Machine-learning estimates for materials that may not exist (not first-principles results).

Crystal & Symmetry & Theory & Static relative permittivity \\
\hline
Ba2ZnSe2I2 & C2/m, #12 & ML-HSEsol & 10.4 \\
CuNiSbS3 & P212121 & ML-r2SCAN & 25.9 \\